Surrogate-model predictions

When a Ge-on-Al substitution adjacent to a Sc-on-Al substitution in theta-alumina is calculated with surrogate HSE06 (remark: shallow levels aren't counted), the transition level above valence band (+1/-1) is 5.1 eV.
When a Mn-on-Si substitution adjacent to a Zr-on-Si substitution in beta-silicon nitride is calculated with ML-estimated HSE06 (remark: shallow levels aren't counted), the transition level above valence band (+1/0) is 1.21 eV.